- Mg₄P₆N₁₂Se (No. 217), at a temperature of 300 K: ML-r²SCAN lattice thermal conductivity κ_l in the absence of isotopic disorder 32 W/m·K
- Na₆YBe₆As₄P₃ (No. 20), temperature: 300: ML-r²SCAN direction-averaged phonon thermal conductivity of the isotopically pure crystal at room temperature from the Boltzmann transport equation with r2SCAN 3.0 W/m·K
- Eu2CdSi2O7 (P-421m), at 300 K: ML-r²SCAN lattice thermal conductivity κ_l in the absence of isotopic disorder 1.6 W/m·K
- Ge₄Be₃Si₃O₁₂S (No. 218), at a temperature of 300 K: ML-r²SCAN lattice thermal conductivity κ_l in the absence of isotopic disorder 10 W/m·K